monoclinic InGa2As3 [Cc, monoclinic], Sn incorporated on the In sublattice (SnIn) by ML-HSE06 (remark: further charges may be stable) → (+1/0) donor level above the valence band 1.00 eV
amorphous tellurium oxynitride (N/(N+O) = 0.36) by an ML model of a learned potential → ρ 4.70 g/cm^3
NaCd2GaSe4 [I-42m], (101) surface by ML-r2SCAN+rVV10 → surface energy γ 0.48 J/m2
CuCP4HO5 [P-1] by ML-r²SCAN → bulk modulus B_0 19.6 GPa
hexagonal YScO3 [P6_3cm, hexagonal], F incorporated on the O sublattice (FO) by ML-HSE06 (remark: further charges may be stable) → (+1/0) donor level above the valence band 4.49 eV
Mg3V2O8 [R-3m], N on O's site, in the growth that favours it most by ML-r2SCAN with HSE06 band edges (remark: further charges may be stable) → formation energy for E_F in the middle of the band gap 3.45 eV
trigonal BaLiSe3 [P3_1, trigonal] by ML-r2SCAN+U → bulk modulus B_0 28.8 GPa
monoclinic CoTiNb2O8 [C2/m, monoclinic] by ML-r2SCAN+U (remark: without LO-TO splitting) → highest-frequency Γ mode without LO–TO splitting 847 cm-1
tetragonal K2HgGeS4 [I-42m, tetragonal], (112) slab by ML-r2SCAN+rVV10 → valence band maximum below the vacuum level 5.31 eV
tetragonal BeZnPo2 [I-42d, tetragonal] by ML-r²SCAN → modulus of elasticity in shear 27.0 GPa
tetragonal Nd(SeS3)Br [I4/mmm, tetragonal] by ML-HSE06 (remark: 4f levels left out) → estimated bandgap energy 1.84 eV
GaSb0.25As0.75/ZnSe0.375S0.625 heterostructure, (110) orientation, at the in-plane lattice constant of ZnSe by ML-HSE06 + spin-orbit coupling (remark: this method failed a lab check) → VBO (first layer relative to the second layer) 1.62 eV
orthorhombic CsNbBAsO6 [Pna2_1, orthorhombic], at a temperature of 300 K by ML-r²SCAN → lattice thermal conductivity without isotope scattering 1.11 W/m-K
hexagonal Yb3Si5(10-10)/hexagonal indium(III) selenide (10-10) stack by ML-r2SCAN+rVV10 (remark: this method failed a lab check) → work per unit area to separate the interface into two free surfaces 1.35 J/m2
VSeCl [I-4m2], (001) surface by ML-r²SCAN → valence band maximum below the vacuum level 5.78 eV
triclinic C11H10Cl2Zr2O4 [P-1, triclinic] by ML-r2SCAN+rVV10 → hole effective mass m_h* 7.7 m₀
bilayer ZnBr2 by ML-r2SCAN+rVV10 (remark: this method failed a lab check) → energy per unit area required to separate the layers 0.189 J/m2
triclinic W2Se9 [P-1, triclinic], Sb incorporated on the Se sublattice (SbSe) by ML-DD-RSH-CAM (remark: further charges may be stable) → (0/-1) acceptor level above the valence band 0.80 eV
In0.5Ga0.5As0.9375Sb0.0625/In0.1875Al0.25Ga0.5625As on GaAs0.4375Sb0.5625(110) by ML-HSE06 + spin-orbit coupling (remark: this method failed a lab check) → VBO (first layer relative to the second layer) 0.12 eV
orthorhombic Sr2Pd2Al [Fdd2, orthorhombic], neutral missing Sr atom (VSr), Sr-rich by ML-r²SCAN → defect formation enthalpy ΔH_f 1.88 eV
orthorhombic In2Si6Te3WO24 [Pnma, orthorhombic] by ML-HSE06 with spin-orbit coupling where it matters, over all directions → effective mass of electrons 3.7 m₀
trigonal Rb3TlIn2PdO8 [P3_1, trigonal] by ML-HSE06 → estimated bandgap energy 2.57 eV
monoclinic SbH3F8 [P2_1, monoclinic] by ML-r2SCAN and r2SCAN+rVV10 → low-frequency dielectric constant 4.46
amorphous hafnium silicon aluminum oxynitride (Si/(Hf+Si+Al) = 0.2, Al/(Hf+Si+Al) = 0.06, N/(N+O) = 0.48) by ML-r2SCAN+rVV10 (remark: a learned potential made the glass) → Young's modulus of elasticity 160 GPa
monolayer α-In2Se3 (tetrahedral indium down) in contact with iridium(100) by ML-r2SCAN+rVV10 with HSE06 band edges (remark: this method failed a lab check) → E_c − E_F at the interface 0.12 eV
monoclinic TaV3Cu10O20 [P2_1/c, monoclinic] by ML-r2SCAN+U → modulus of elasticity in shear 43.7 GPa
Al2GeO5 [Pnma], Ga on Al's site by ML-r2SCAN with HSE06 band edges (remark: further charges may be stable) → (0/-1) acceptor level above the valence band 5.66 eV
monoclinic Ni2PtSe6 [C2/m, monoclinic] by ML-r2SCAN+rVV10 → plasma frequency ω_p 2.33 eV
Hf2Pd in contact with silicon(111), with segregated Pd by ML-r2SCAN with HSE06 band edges (remark: this method failed a lab check) → E_c − E_F at the interface 0.43 eV
monoclinic Cu2CdSnSe2S2 [C2, monoclinic], Al incorporated on the Sn sublattice (AlSn) by ML-HSE06 (remark: further charges may be stable) → (0/-1) acceptor level above the valence band 0.04 eV
monoclinic Sr2ZrTaP4 [P2/m, monoclinic] by ML-r²SCAN → bulk modulus B_0 89 GPa
Se-doped Cu at 650 K by ML-r²SCAN → ΔG_seg (bulk → GB) -0.81 eV